Neither calculated nor measured, every value below is a machine-learned model's estimate of what the named method would find. Some random noise has been added.

Checked the ML-DFT-HSE06 interstitial-to-cluster binding energy for the zinc interstitial bound to a vacant site bordered by two Ge in substitutional positions in diamond cubic Si (Fd-3m, cubic) (remark: all defects neutral) and got about 5.1 eV.
ML-DFT-HSE06 puts the pair binding energy (positive if bound) for neutral defects for Re on Ge's site next to interstitial Fe in zinc-blende SiGe (F-43m, an ordered alloy) at 1.71 eV.
With ML-DFT-r2SCAN, the impurity-modified work of separation for W(110) deposited over 10.8 hydrogen atoms per square nanometre on CrB-type NbB(010) (remark: not checked against measurements) is 3.5 J m⁻².
In ML-DFT-HSE06, the binding energy (positive if they attract) (between neutral defects) associated with a complex of an interstitial nitrogen atom and selenium at the oxygen position in rutile (TiO2) is about 1.56 eV.
Within the ML-DFT-HSE06 approximation, the E$_{bind}$ (neutral pair from neutral constituents, isolated defects minus complex) for a pair made of substitutional As and a vanadium interstitial in α-germanium takes the value 0.3 eV.
In this work, the binding energy (positive if they attract) (between neutral defects) for Sn on Zn's site next to interstitial Ag in ZnTe (F-43m) at the ML-DFT-HSE06 level is about 0.76 eV.
In ML-DFT-HSE06, the pairing energy (energy released on pairing) for neutral defects associated with the Sr_Ge-Na_i complex in α-Ge is 1.9 eV.
